{"compound": "α-FeSi₂ contact to AlGaSb₂(110)", "method": "ML-r²SCAN", "interfacial energy [J m⁻²]": 1.59}